Surrogate-model predictions

## beta-Si3N4 (space group P63/m), C on Si's site next to Cd on Si's site
ML-hybrid DFT (HSE06) results
binding energy of the complex (E_F at midgap, positive if bound): 0.75 eV

## HfZrO4 (space group Pc), P on O's site next to interstitial F, an ordered alloy
estimated hybrid DFT (HSE06) results
remark: shallow levels aren't counted
(0/2-) charge transition level above the VBM: 3.12 eV

## monoclinic HfO2, Si–La defect pair (Si(O)–La(Hf))
ML-hybrid DFT (HSE06) results
remark: shallow levels aren't counted
(3+/+) charge transition level above the VBM: 2.87 eV

## 4H-SiC (space group P63mc), F–O defect pair (F(i)–O(Si))
estimated hybrid DFT (HSE06) results
remark: shallow levels aren't counted
acceptor ionization energy (0/-): 2.19 eV